Machine-learning estimates (not first-principles results).

an ML model of the study of a defect (r²SCAN, against HSE06's band edges) run on Al₂SnPo₄B₂O₄ (Pnma, #62), interstitial Li (remark: further charges may be stable) finished: defect's formation energy in mid-gap, under the growth that favours it = 1.17 eV
ML-r²SCAN with HSE06's shift run on amorphous Te₀.₅₅Si₀.₂₆Ag₀.₁₉ (remark: a learned potential made the glass; this method failed a lab check) finished: estimated Tauc gap = 0.63 eV
an ML model of the study of a defect (r²SCAN, against HSE06's band edges) run on InRh₃O₆ (indium rhodium oxide) (P-1, #2), Rh self-interstitial (remark: further charges may be stable) finished: defect's formation energy in mid-gap, under the growth that favours it = 4.79 eV
ML-r2SCAN meta-GGA run on Ga2SiO3 (P21), (101) surface finished: surface energy = 0.39 J/m2
ML-r²SCAN+U run on Hf₂Ti₄V₆Cr₃O₂₄ (P-1, #2) finished: hole mass = 10.6 m_e
ML-r²SCAN+rVV10 run on Ba₂Ag₈Se₇ (barium silver selenide) (Pmn2₁, #31) finished: estimated band gap = 0.53 eV
ML-HSE06 hybrid DFT run on Ti₅Mn₄V₆Au₄O₂₆ (Immm, #71) finished: estimated band gap = 1.51 eV
ML-r2SCAN meta-GGA run on TcCuMn2 (P4/mmm), (101) surface finished: work function = 4.09 eV
ML-r²SCAN on a learned potential's paths run on wolframite-type gallium niobate, Ga vacancy hopping, ion charge: 3, path: the easiest finished: migration barrier = 2.19 eV
ML-r²SCAN+U and r²SCAN+U+rVV10 run on V₂Cu₆Bi₃Au₃O₁₇ (P2/c, #13) finished: electronic permittivity = 6.27
ML-r²SCAN+rVV10 with HSE06 band edges run on ZrMo₂O₈(20-1) [C2/c] grown on Ca₃SnO(110) [Pm-3m] finished: valence offset (film less substrate) = -4.13 eV
ML-r²SCAN+rVV10 run on BaYCuTe₂Se (Cmcm, #63) finished: formation energy = -1.60 eV/atom
ML-r²SCAN+rVV10 run on amorphous Ge₀.₄₃Sb₀.₂₉Te₀.₂₈ (remark: a learned potential made the glass) finished: Young's modulus = 36.8 GPa
ML-r²SCAN+rVV10 with HSE06 band edges run on ordered Cd₀.₂₅Mg₀.₇₅Te (P-4m2, #115), Te antisite on the Cd site (remark: further charges may be stable) finished: transition level above valence band (0/-1) = 1.83 eV
ML-r²SCAN+rVV10 run on MgAl₂O₄(100) [Fd-3m]/HfC(100) [Fm-3m] interface (remark: this method failed a lab check) finished: work of separation = 2.07 J/m²
ML-r2SCAN meta-GGA run on Rb2NaInF6 (Fm-3m), (110) surface finished: surface energy = 0.51 J/m2
ML-PBEsol+U run on Mn₃MoO₆ (manganese molybdenum oxide) (R3, #146) finished: electronic permittivity = 7.44
ML-r2SCAN meta-GGA run on Ca15Cd16NiO16Te16 (P1) finished: shear modulus = 21.6 GPa
ML-r2SCAN meta-GGA run on Cd₃CaSe₄ (cadmium calcium selenide) (I-42m, #121), (102) surface plane finished: ionization potential = 5.97 eV
ML-r²SCAN with HSE06's shift run on amorphous Te₀.₄₇As₀.₂Si₀.₁₈Ge₀.₁₅ (remark: a learned potential made the glass; this method failed a lab check) finished: estimated Tauc gap = 0.79 eV
ML-r2SCAN meta-GGA run on PdSn₄/AlGaN₂(0001) Schottky junction finished: interface energy = 1.27 J/m²
ML-r2SCAN meta-GGA run on Sr₃Sb₂O₈(10-11) surface (R-3m, #166) finished: ionization potential = 5.09 eV
ML-r²SCAN+U run on Sc4Cr2O9 (P-3c1) (remark: without LO-TO splitting) finished: highest zone-center phonon = 696 cm-1
ML-r²SCAN+rVV10 run on Li₃Zn₂Ag₃Cl₁₀ (lithium zinc silver chloride) (Pc, #7) finished: estimated band gap = 3.30 eV